At the ML-r²SCAN level, In12Mn(1 0 0) surface (space group Im-3, cubic) shows a surface energy of 0.51 J/m^2.